These calculated values have been blurred a little, so none is exact.

For N$_\text{i}$ migration in diamond-cubic Ge (q = -1) (remark: At the lowest form or the saddle a carrier is only weakly bound, and spreads over much of the supercell), the approximate HSE06 ΔE$_{m}$ for 3D migration is about 0.38 eV.
We report the approximate r2SCAN (VASP, relaxed) electron SBH shift for the Se-for-Ge substitution at site 2 in plane 1 of the a-Ti$_{0.50}$(Si,Ge)0.50-on-Si$_{0.5}$Ge$_{0.5}$ contact (coordination 3 Ti + 2 Ge + 1 Si, sample 2) as about 0.03 eV.
If approximate r2SCAN is used for niobium-vacancy-assisted migration of niobium-site chromium in bcc Nb, the resulting energy of the highest saddle point for an impurity jump is about 0.66 eV.
If approximate r2SCAN is used for a carbon–hydrogen defect pair (C$_\text{i}$–H$_\text{i}$) in 4H-CSi, the resulting E(+/0) - E$_{VBM}$ is about 0.8 eV.
With the approximate r2SCAN with HSE06 band edges functional, the E$_{F}$ − E$_{v}$ at the interface for CoSi$_{2}$ on InP(001) (remark: this method failed a lab check: a barrier's change between two contacts on one III–V crystal; this method failed a lab check: a barrier's change between two nitrides or other such compounds on Si or Ge) works out to 0.54 eV.
For reference, the approximate HSE06 binding energy (positive means attraction) for neutral pair from neutral constituents for an arsenic–nickel defect pair (As$_\text{Si}$–Ni$_\text{i}$) in diamond cubic Si (remark: As_Si–Ni_i(0) is lower with its parts further apart) is 0.0 eV.
With the approximate r2SCAN+rVV10 with HSE06 band edges functional, the band offset CBM(Bi$_{2}$Te$_{2}$S) − CBM(GeBi$_{2}$Te$_{4}$) for Bi2Te2S on GeBi2Te4 works out to -0.06 eV.
